Estimated by a model fitted to DFT

surrogate r²SCAN+rVV10 run on Pnma Nb2C(100) on Fd-3m HfMo2(110) finished: work of separation = 4.7 J/m²
surrogate r²SCAN+rVV10 run on 6H SiC(0001)B on P-3m1 Mg3Nb6O11(0001) finished: work of separation = 2.5 J/m²
surrogate r²SCAN+rVV10 run on nickel(001) on a vanadium disilicide (11−21) substrate (remark: this method has passed no lab check, and failed one on pairs that react) finished: work of separation = 4.6 J/m²
surrogate r²SCAN+rVV10 run on gallium(010) on a Ti-ended calcium titanate (010) substrate (remark: this method failed a lab check: a work of adhesion's change between two substrates) finished: work of separation = 0.9 J/m²
surrogate r²SCAN+rVV10 run on copper(111) on a lead metaantimonate (11-20) substrate (remark: this method failed a lab check: work of separation) finished: work of separation = 1.4 J/m²
surrogate r²SCAN+rVV10 run on copper(001) on a hafnium germanate (112) substrate (remark: this method failed a lab check: a work of adhesion's change between two substrates) finished: work of separation = 1.7 J/m²
surrogate r²SCAN+rVV10 run on Im-3m Nb(110) on I222 Ag2BaSnS4(001) (remark: this method failed a lab check: work of separation) finished: work of separation = 2.7 J/m²
surrogate r²SCAN+rVV10 run on titanium(0001) on a rutile-structured titanium dioxide (110) substrate (remark: this method failed a lab check: a work of adhesion's change between two substrates) finished: work of separation = 3.8 J/m²
surrogate r²SCAN+rVV10 run on zirconium silicon selenide (001) on a dimolybdenum boride (101) substrate finished: work of separation = 1.9 J/m²
surrogate r²SCAN+rVV10 run on niobium(110) on an osmium monosilicide (100) substrate (remark: this method failed a lab check: work of separation) finished: work of separation = 5.3 J/m²
surrogate r²SCAN+rVV10 run on Cu2SnTe3(101) on a titanium trialuminide (101) substrate finished: work of separation = 1.8 J/m²
surrogate r²SCAN+rVV10 run on hexagonal gallium nitride (11-20) on an Y3TaO7(010) substrate finished: work of separation = 1.4 J/m²
surrogate r²SCAN+rVV10 run on sodium(110) on a nickel disilicide (111) substrate (remark: this method has passed no lab check, and failed one on pairs that react) finished: work of separation = 1.5 J/m²
surrogate r²SCAN+rVV10 run on YGe(111) on a platinum silicide (011) substrate finished: work of separation = 2.1 J/m²
surrogate r²SCAN+rVV10 run on Fddd TiSi2(111) on P213 RuGe(100) (remark: this method failed a lab check: work of separation) finished: work of separation = 3.1 J/m²
surrogate r²SCAN+rVV10 run on ruthenium aluminide (111) on a tantalum diantimonide (10-1) substrate finished: work of separation = 3.4 J/m²